Estimated by a model fitted to DFT

* film of Pnma GeS(100) on Pnma Cs₂S(101): ML-estimated r2SCAN+rVV10 work of separation 0.39 J/m²
* film of Cmcm CaTi₂O₄(010) on Pmn2₁ Cu₂CdGeS₄(110): ML-estimated r2SCAN+rVV10 (remark: this method failed a lab check: work of separation) work of separation 1.67 J/m²
* film of P2₁/m Pt₆Si₅(001) on R-3m Pt₃Te₄(0001): ML-estimated r2SCAN+rVV10 work of separation 1.38 J/m²
* film of F-43m NbFeSb(110) on Pnma LaInO₃(100): ML-estimated r2SCAN+rVV10 work of separation 2.21 J/m²
* film of Fm-3m Fe₃Si(111) on Cmcm BaZnOS(011): ML-estimated r2SCAN+rVV10 (remark: this method failed a lab check: work of separation) work of separation 1.89 J/m²
* film of P6₃/mmc MnAs(10-10) on Pm-3m TaIr₃(110): ML-estimated r2SCAN+rVV10 work of separation 3.74 J/m²
* Ag(111) in contact with SiC(10−10) (4H structure): ML-estimated r2SCAN+rVV10 (remark: this method failed its lab check) work of separation 2.09 J/m²
* film of P4₂/mnm RuO₂(101) on Fm-3m HgF₂(100): ML-estimated r2SCAN+rVV10 (remark: this method failed a lab check: work of separation) work of separation 1.82 J/m²
* film of Cmcm Hf₃AlN(001) on R-3 CaSnF₆(01-12): ML-estimated r2SCAN+rVV10 (remark: this method failed a lab check: work of separation) work of separation 3.45 J/m²
* Pm-3m YB6(111) on P-6m2 MoC(10-10): ML-estimated r2SCAN+rVV10 work of separation 3.76 J/m²
* film of I-43m Pd₁₆S₇(110) on F-43m BP(110): ML-estimated r2SCAN+rVV10 (remark: this method failed a lab check: work of separation) work of separation 2.65 J/m²
* film of Fm-3m Ir(110) on P2₁/c Ca₃WO₆(010): ML-estimated r2SCAN+rVV10 (remark: this method failed a lab check: work of separation) work of separation 2 J/m²